At the ML-r²SCAN + spin-orbit coupling level, rhombohedral CaHfB$_2$O$_6$ (space group R$\bar{3}$) shows a conduction-band spin-splitting coefficient α of 0.0000 eV Å.
At the ML-r²SCAN + spin-orbit coupling level, BaGaO(BO3) (space group Pbam) shows a conduction-band spin-splitting coefficient α of 0.0000 eV Å.